These calculated values have been blurred a little, so none is exact.

The approximate r²SCAN result for the impurity energy at the interface relative to the Si interior of Zn incorporated on Ge or Si sites at the boundary between the Si0.5Ge0.5 layer and the underlying Si(001) (1.69 × 10¹⁴ atoms per square centimeter) (remark: the alloy is an ordered stand-in) is -0.42 eV.
Turning to F in an interfacial interstitial site of the Ge-on-Si(001) heterostructure (1.69 × 10¹⁴ atoms per square centimeter), the approximate HSE06 impurity energy at the interface relative to the Ge interior amounts to about -0.1 eV.
If approximate HSE06 is used for the Si0.5Ge0.5/Si(111) interface containing O interstitials (1.95 × 10¹⁴ atoms per square centimeter) (remark: the alloy is an ordered stand-in), the resulting impurity energy at the interface relative to the Si interior is about -0.34 eV.
The value we adopt for the approximate HSE06 impurity energy at the interface relative to the Ge interior of Al in place of Ge at the interface of GaAs on Ge(001) (1.55×10¹⁴ per cm²) is about -0.72 eV.
For the Si0.75Ge0.25/Si(110) interface containing H interstitials (1.19 × 10¹⁴ atoms per square centimeter) (remark: the alloy is an ordered stand-in), approximate r²SCAN gives the impurity energy at the interface relative to the Si interior as about 0.0 eV.
The impurity energy at the interface relative to the Si interior for the Si0.5Ge0.5/Si(110) interface containing Na interstitials (1.19 × 10¹⁴ atoms per square centimeter) (remark: the alloy is an ordered stand-in), according to approximate HSE06, is about -0.19 eV.
For a system consisting of the Si0.75Ge0.25/Si(001) interface containing O interstitials (1.69 × 10¹⁴ atoms per square centimeter) (remark: the alloy is an ordered stand-in; a nearly equal site gives another shift), the approximate r²SCAN segregation energy E_seg from the Si0.75Ge0.25 interior is about -0.01 eV.
Note that the approximate r²SCAN segregation energy E_seg from the In0.5Ga0.5As interior for interfacial As-site Bi in the In0.5Al0.5As/In0.5Ga0.5As(001) heterostructure (0.72 × 10¹⁴ atoms per square centimeter) is 0.1 eV.
In the case of Bi incorporated on Ge or Si sites at the boundary between the Si0.75Ge0.25 layer and the underlying Si(110) (1.19 × 10¹⁴ atoms per square centimeter) (remark: the alloy is an ordered stand-in), the impurity energy at the interface relative to the Si interior from approximate HSE06 is -0.1 eV.
When the chlorine interstitial at the interface between In0.5Al0.5As and the InP(001) substrate (1.43 × 10¹⁴ atoms per square centimeter) (remark: a nearly equal site gives another shift) is treated with approximate HSE06, the segregation energy E_seg from the In0.5Al0.5As interior is about 0.07 eV.
The table lists the approximate r²SCAN impurity energy at the interface relative to the Si interior for the Si-on-Si0.75Ge0.25(001) heterojunction with N incorporated on an interfacial Ge or Si lattice site (0.83 × 10¹⁴ atoms per square centimeter) (remark: another sort of site lies lower; the alloy is an ordered stand-in; a nearly equal site gives another shift) as -0.07 eV.
The segregation energy E_seg from the Al0.25Ga0.75As interior obtained with approximate r²SCAN for substitutional Mg on the Al or Ga site at the Al0.25Ga0.75As/GaAs(001) heterointerface (0.78 × 10¹⁴ atoms per square centimeter) is -0.01 eV.
The approximate r²SCAN result for the segregation energy E_seg from the In0.5Ga0.5As interior of substitutional Si on the Ga or In site at the In0.5Ga0.5As/InP(001) heterointerface (1.43 × 10¹⁴ atoms per square centimeter) (remark: another sort of site lies lower) is about 0.0 eV.
At the approximate HSE06 level, the segregation energy E_seg from the Si0.75Ge0.25 interior for the Si0.75Ge0.25/Si(001) interface containing O interstitials (1.69 × 10¹⁴ atoms per square centimeter) (remark: the alloy is an ordered stand-in; a nearly equal site gives another shift) is about 0.06 eV.
Question: For the GaP/Si(001) interface containing Cu interstitials (1.69 × 10¹⁴ atoms per square centimeter), what is the segregation energy E_seg from the GaP interior in approximate r²SCAN? Answer: -0.7 eV.
For Mg substituting for Ge at the interface between GaAs and the Ge(110) substrate (1.46 × 10¹⁴ atoms per square centimeter), the impurity energy at the interface relative to the Ge interior at the approximate HSE06 level of theory is -0.40 eV.
